Estimates, from a fitted model

Columns: ML-estimated band gap [eV]; ML-estimated Young's modulus [GPa]; ML-estimated thermal conductivity [W/(m K)]
F-43m InN0.97Bi0.03 is 0.78 141 39.5
Pmn21 Se2S is 2.1 22.7 1.63
R-3m Na0.5Ag0.5PrO2 is 3.1 99 2.18
Im-3 EuCd3Fe4O12 is 1.1 186 3.75
Al0.75In0.25P is 2.4 111 17.7
KLiGeS3 is 3.1 32.4 1.44
Cs11La3CdBr22 is 4.9 16.1 0.374
Na0.3Ag0.7GaTe2 is 1.1 36.6 0.66
Ho2CdO4 is 4.0 138 3.60
Sr14Si19 is 0.57 73 4.57
HgS0.94Se0.06 is 1.2 38.6 0.70
Sr4V2(S2O7)3 is 2.8 62 1.76
SrSbNO2 is 2.5 87 2.48
NaRb3NbSe4 is 2.4 17.6 0.64
K1.4Rb0.6ZnS2 is 3.8 33.4 1.22
KYO2 is 6.1 139 6.6
Cd3As0.68P1.32 is 0.34 60 1.79
R-3 Ba2MnB5.76La0.24O12 is 4.2 76 2.89
BaCu2Sn0.3Ge0.7Se4 is 1.7 57 0.69
copper strontium tin selenide (SrCu2SnSe4) (Ama2) is 1.6 52 0.83
GeZnO3 is 4.7 176 7.2
SmBr2.91I0.09 is 4.0 33.1 0.59
GeS0.58Te0.42 is 0.9 41.6 0.90
P-31c Ga1.6Ti0.4Te3 is 0.66 40.8 1.03